Output of a DFT surrogate for real and hypothetical materials (not calculations):

At the ML-r²SCAN level, Sr2YRuO6 [Fm-3m, no. 225] shows an effective hole mass of 2.25 mₑ.